According to ML-DFT-r2SCAN, KSi3As3 in Pbam has an isotopically pure average lattice thermal conductivity at 300 K (r2SCAN, BTE) of 2.60 W/m-K.
At the ML-r2SCAN+rVV10 level, Ba4As2Te in Pnma shows an isotopically pure average lattice thermal conductivity at 300 K (r2SCAN, BTE) of 0.77 W/m-K.
According to ML-r2SCAN+U, KLiV2Pt4O12 in C2/m (300 K) has a phonon thermal conductivity of the isotopically pure crystal of 11.5 W/m-K.
At the ML-r2SCAN+rVV10 level, Zn9P2Se6 in Imm2 shows an isotopically pure average lattice thermal conductivity at 300 K (r2SCAN, BTE) of 4.6 W/m-K.